Estimates, from a fitted model

# ML-estimated enthalpy of formation [eV/atom]; ML-estimated volume per atom [Å³ per atom]; ML-estimated bulk modulus B [gigapascals]; ML-estimated melting point T_m [K]
Eu3Si11 -0.38 19.19 78 1258
Ba4ReH15 -0.47 13.46 29.5 947
Mg5Sb3 -0.48 26.2 37.4 1270
LiRhI4 -0.64 31.4 18.1 714
KGa0.05B0.95H4 -0.36 12.32 14.0 762
CoTl 0.23 17.61 84 1104
OsI2O -0.47 25.4 38.2 888
AsF3 (Ama2) -2.18 16.53 9.2 302
RbBaF3 -3.64 22.0 38.0 1299
EuTl9S6 (I4/m) -0.60 27.9 23.4 862
H2CO3 -1.22 9.91 11.3 297
Li3B5 (P6_3/mmc) -0.24 9.74 82 1610
Ni7Ir6S19 -0.49 15.55 106 1330
AgH2N 0.08 11.26 25.1 501
Cr3NiIr3 -0.16 13.05 247 1864
Cs6Br4O -1.83 41.6 14.8 821
RbGaF4 -3.06 14.89 46.9 1039
V2WO7 -2.34 12.80 83 1558
CrIn3 0.01 21.2 64 924
PtAu3 0.02 16.31 196 1389
Ti2N3 (Ia-3) -1.45 9.89 262 2177
IF -0.87 25.2 11.7 352
SSn2O6 -1.63 14.08 35.5 977
Rb4HgCl6 -1.85 32.2 14.6 734